Estimated by a model fitted to DFT

crystal, theory, remark, result
R-3m CuAlO2(01-12) on F-43m LiZnN(110), ML-estimated r2SCAN+rVV10, -, ideal work of separation (W_sep) 0.9 J/m2
half-Heusler ZrCoBi(100)/tetragonal NdOBr(001) stack, ML-estimated r2SCAN+rVV10, -, ideal work of separation (W_sep) 0.5 J/m2
rhombohedral AgInO2(01-12)/rhombohedral GaF3(01-12) stack, ML-estimated r2SCAN+rVV10, -, ideal work of separation (W_sep) 0.8 J/m2
tetragonal VNi3(001)/B20 PdGa(100) stack, ML-estimated r2SCAN+rVV10, -, ideal work of separation (W_sep) 3.9 J/m2
L12 NbIr3(100)/cubic ScS(100) stack, ML-estimated r2SCAN+rVV10, -, ideal work of separation (W_sep) 2.9 J/m2
Ta(110) on YF3(010) (β-YF3 structure), ML-estimated r2SCAN+rVV10, this method failed a lab check: a work of adhesion's change between two substrates, separation work 0.7 J/m2
tetragonal InGaP2(100) [zincblende (110)]/matlockite-type PbBrF(001) stack, ML-estimated r2SCAN+rVV10, -, ideal work of separation (W_sep) 0.2 J/m2
Sr(111)/NaF(110) interface, ML-estimated r2SCAN+rVV10, this method failed a lab check: a work of adhesion's change between two substrates, separation work 0.6 J/m2
cubic C(111)/SiO2(101) [P41212] stack, ML-estimated r2SCAN+rVV10, -, ideal work of separation (W_sep) 2.4 J/m2
tetragonal Co2B(110)/orthorhombic Y3Ge5(010) stack, ML-estimated r2SCAN+rVV10, -, ideal work of separation (W_sep) 3.3 J/m2
Pnma HfSi(110) on Pbam Ru5Si3(010), ML-estimated r2SCAN+rVV10, -, ideal work of separation (W_sep) 4.4 J/m2
cubic SrHg(110)/fcc Rh(100) stack, ML-estimated r2SCAN+rVV10, -, ideal work of separation (W_sep) 3 J/m2
Ca(001)/4H-type SiC(10−10) interface, ML-estimated r2SCAN+rVV10, this method failed its lab check, separation work 2.7 J/m2
tetragonal TaAs(001)/tetragonal SrMoO4(001) stack, ML-estimated r2SCAN+rVV10, this method failed a lab check: work of separation, ideal work of separation (W_sep) 1.9 J/m2
tetragonal Pt3Ge(112)/fcc Al(100) stack, ML-estimated r2SCAN+rVV10, -, ideal work of separation (W_sep) 3.9 J/m2
Sc(0001)/TiC(110) interface, ML-estimated r2SCAN+rVV10, "this method has passed no lab check, and failed one on pairs that react", separation work 4.7 J/m2
Fd-3m MgCu2(100) on P4/mmm CoPt(100), ML-estimated r2SCAN+rVV10, -, ideal work of separation (W_sep) 3.5 J/m2
orthorhombic AlO2H(100)/cubic SrTiO3(100) stack, ML-estimated r2SCAN+rVV10, -, ideal work of separation (W_sep) 0.8 J/m2
hexagonal Ni3N(0001)/hexagonal VB2(10-11) stack, ML-estimated r2SCAN+rVV10, -, ideal work of separation (W_sep) 4.2 J/m2
trigonal SiTe2(0001)/monoclinic TiS3(10-1) stack, ML-estimated r2SCAN+rVV10, this method failed a lab check: work of separation, ideal work of separation (W_sep) 0.3 J/m2
cubic NaF(100)/perovskite PrScO3(100) stack, ML-estimated r2SCAN+rVV10, -, ideal work of separation (W_sep) 0.7 J/m2
hexagonal Ru(10-10)/hexagonal LiO(0001) stack, ML-estimated r2SCAN+rVV10, this method failed a lab check: work of separation, ideal work of separation (W_sep) 1.2 J/m2
tetragonal YSi2(001)/bcc V(100) stack, ML-estimated r2SCAN+rVV10, -, ideal work of separation (W_sep) 4 J/m2
cubic La(100)/pyrochlore La2Zr2O7(110) stack, ML-estimated r2SCAN+rVV10, this method failed a lab check: work of separation, ideal work of separation (W_sep) 1.5 J/m2
AgMg(110)/B-terminated ReB2(0001) interface, ML-estimated r2SCAN+rVV10, "this method has passed no lab check, and failed one on pairs that react", separation work 1.8 J/m2
P63/mmc Zr2InN(0001) on P63/mmc Cr2AlC(0001), ML-estimated r2SCAN+rVV10, -, ideal work of separation (W_sep) 4.8 J/m2
Ga(010) on SnO2(100) (rutile structure), ML-estimated r2SCAN+rVV10, this method failed a lab check: a work of adhesion's change between two substrates, separation work 1.7 J/m2
tetragonal Cu2ZnGeSe4(001)/Ruddlesden-Popper Ca3Ti2O7(100) stack, ML-estimated r2SCAN+rVV10, -, ideal work of separation (W_sep) 0.9 J/m2
P6/mmm ThNi2(0001) on P6/mmm LaZn5(0001), ML-estimated r2SCAN+rVV10, -, ideal work of separation (W_sep) 3.7 J/m2
L12 VRh3(100)/hexagonal Ti(10-10) stack, ML-estimated r2SCAN+rVV10, -, ideal work of separation (W_sep) 5.4 J/m2
hexagonal Hf(0001)/hexagonal CuAlO2(10-10) stack, ML-estimated r2SCAN+rVV10, this method failed a lab check: work of separation, ideal work of separation (W_sep) 2.7 J/m2
hexagonal MnBi(10-10)/hexagonal NbSi2(0001) stack, ML-estimated r2SCAN+rVV10, -, ideal work of separation (W_sep) 1.7 J/m2